The numbers that follow are not calculations or measurements: all are machine-learned estimates of what the specified method would give. Some random noise has been added.

We consider a single Al interstitial attached to the AlV complex in Si (Fd-3m), for which the ML-HSE06 interstitial detachment energy (cost of moving the added interstitial far from the cluster, all species neutral) is about 4.4 eV.
The predicted best-site segregation energy for an interstitial S atom at the interface between Re (hcp) and Si(001) (remark: an idealized interface), using ML-r2SCAN, is about -1.8 eV.
[ML-HSE06] The pair binding energy (neutral charge states, negative if unbound) for one P atom in place of a host O atom and the Al interstitial in adjacent positions in the rutile GeO2 lattice is 2.12 eV.
[ML-r2SCAN] The bulk-to-interface segregation energy for interstitial F where amorphous Mg0.8Al0.2O1.1 meets Si(001) (remark: an idealized interface; a learned potential made the glass) is -2.31 eV.
In the case of the W(110)/δ-MoN-type MoN(10-11) stack with 3.5 atoms of H per square nanometre between the layers (remark: this method has passed no lab check, and failed one on pairs that react), the interfacial work of separation (both surfaces relaxed, impurity retained by the one that binds it more strongly) from ML-r2SCAN+rVV10 is 4.17 J/m².
In the ML-r2SCAN+rVV10 description of an interface holding F at a coverage of 0.44 ML between Co(0001) and ζ-Fe2N-type Mo2C(101) (remark: this method has passed no lab check, and failed one on pairs that react), the relaxed work of separation is about 0.57 J/m².
Entry for a single N atom replacing Si in the first coordination shell of the Sc_Si substitutional defect in SiGe (remark: all defects neutral): ML-HSE06 pairwise binding energy = 1.1 eV.
For Te at a site normally held by Si where Rh2Sb meets Si(110) (remark: an idealized interface), ML-r2SCAN gives the interface segregation energy (lowest-energy interface site minus semiconductor bulk site) as -1.6 eV.
For a system consisting of the defect in germanium made by adding interstitial Li to the N3V cluster, the ML-HSE06 interstitial detachment energy (cost of moving the added interstitial far from the cluster, all species neutral) is 2.44 eV.
The ML-r2SCAN prediction for the relaxed work of adhesion of α-MoB-type MoB(112) covered first with 3.5e14 Si atoms per square centimetre and then with Pd(111) (remark: not checked against measurements) is about 2.90 J/m2.
[ML-r2SCAN] The solute segregation energy (energy with the dopant at its preferred interface site less that with it in the semiconductor) for a substitutional P atom at an interface site in the Ta5B6/Si(110) stack (remark: an idealized interface) is -1.29 eV.
The ML-HSE06 binding energy (energy released when two neutral defects form a neutral pair) for an extra Cu atom between lattice sites with the S_O substitutional defect as its nearest neighbour in ZrO2 is 0.61 eV.
Q: What is the ML-r2SCAN film-substrate work of separation (including relaxation, with the impurity remaining on the surface where it is more stable) for the interface between Co(0001) and In2O3(11-20) (corundum structure) containing N at a coverage of 0.61 ML (remark: not checked against measurements)? A: about 0.2 J/m².
System: the Ni_i defect with the S_i defect as its nearest neighbour in Si (Fd-3m); functional: ML-HSE06; pair binding energy (energy of the isolated neutral defects minus that of the neutral pair): 1.01 eV.
The ML-HSE06 defect-defect binding energy for the product of one Mn atom in an interstitial position falling into an empty Ge lattice site in SiGe (F-43m) (remark: all defects neutral) is 3.1 eV.
For a system consisting of the Cu(111)/Fe2P-type Pd2Si(0001) interface after the addition of an amount of Ti equivalent to 3/4 ML (remark: not checked against measurements), the ML-r2SCAN work of separation (relaxed separated slabs minus the joined interface, per unit area, with the impurity on its preferred side) is 3.2 J/m².
The ML-HSE06 functional places the defect-pair binding energy (all species neutral, positive for attraction) for Se occupying one Ge site as a nearest neighbour of a substitutional Ag atom in Ge at about 1.80 eV.
